Estimates for ideal, clean interfaces

I4/m Nb5Se4(110) on I41md NbP(001) by ML-estimated r2SCAN+rVV10 → work of separation (WoS) 2.8 J m⁻²
Fm-3m Ir2P(111) on Pnma SrY2O4(100) by ML-estimated r2SCAN+rVV10 (remark: this method failed a lab check: work of separation) → work of separation (WoS) 1 J m⁻²
Re(10-10)/Ta3AlC2(0001) interface by ML-estimated r2SCAN+rVV10 → work of separation (WoS) 6 J m⁻²
NdTe(100)/TaC(100) interface by ML-estimated r2SCAN+rVV10 → work of separation (WoS) 1.3 J m⁻²
LaRh(010)/LaOCl(001) interface by ML-estimated r2SCAN+rVV10 (remark: this method failed a lab check: work of separation) → work of separation (WoS) 0.6 J m⁻²
ZrB12(111)/HfB2(0001) interface by ML-estimated r2SCAN+rVV10 → work of separation (WoS) 8.4 J m⁻²
Ba4Ta2O9(0001)/Ba2BiSbO6(10-11) interface by ML-estimated r2SCAN+rVV10 → work of separation (WoS) 1 J m⁻²
Pt3Sn(111) on BaO(001) (rock salt structure) by ML-estimated r2SCAN+rVV10 (remark: this method failed a lab check: a work of adhesion's change between two substrates) → interfacial cleavage energy 1 J m⁻²